Surrogate-model predictions

ML-estimated HSE06 run on α-quartz SiO2, Mg on Si's site next to interstitial O (remark: shallow levels aren't counted) finished: position of the +1/0 level above the VBM = 1.37 eV
ML-predicted HSE06 run on Si-I, extra, interstitial Cu atom next to a N_i interstitial (remark: shallow levels aren't counted) finished: ε(+2/+1) referenced to the valence band edge = 0.01 eV
ML-HSE06 run on β-Ga2O3 in C2/m, S occupying one O site and an interstitial F atom side by side (remark: shallow levels aren't counted) finished: location of ε(+1/-1) above the valence band edge = 2.38 eV
ML-HSE06 run on monoclinic ZrO2 in P21/c, one Si atom in place of a host O atom as a nearest neighbour of an interstitial Mn atom (remark: shallow levels aren't counted) finished: +8/+7 ionization level above the VBM = 1.53 eV
ML-estimated HSE06 run on ferroelectric orthorhombic HfO2, C_O-In_Hf pair (remark: shallow levels aren't counted) finished: thermodynamic charge transition level (+3/+1) from the valence band = 3.11 eV
surrogate HSE06 run on HfZrO4 in Pc, S in place of one O atom beside P in place of one Hf atom, an ordered alloy (remark: shallow levels aren't counted) finished: thermodynamic charge transition level (+1/-1) from the valence band = 4.42 eV
surrogate HSE06 run on β-Si3N4, complex of Si substituting for N and a Fe atom at an interstitial site (remark: shallow levels aren't counted) finished: transition level above valence band (-2/-3) = 5.57 eV
ML-estimated HSE06 run on α-Al2O3, C on O's site next to Na on Al's site (remark: shallow levels aren't counted) finished: thermodynamic -3/-4 level above the valence band = 5.51 eV
surrogate HSE06 hybrid DFT run on 4H-SiC, complex formed by Zn replacing Si and vanadium replacing Si (remark: shallow levels aren't counted) finished: (−/2−) double acceptor level above the valence band = 2.06 eV